Estimated by a model fitted to DFT

Formula & Functional & Remark & Interface separation energy [J/m^2] \\
\hline
F-43m GaAs(111)B on R-3m NaTmS2(0001) & ML-estimated r²SCAN+rVV10 & - & 0.88 \\
Pnma PtGe(001) on Ibam V6Si5(110) & ML-estimated r²SCAN+rVV10 & - & 2.83 \\
film of I4/mmm Y$_{2}$BiO$_{2}$ (001) on Fm-3m terbium arsenide (100) & ML-estimated r²SCAN+rVV10 & - & 1.54 \\
Pm-3m LaSn3(110) on I-42d CuInS2(110) & ML-estimated r²SCAN+rVV10 & this method failed a lab check: work of separation & 1.09 \\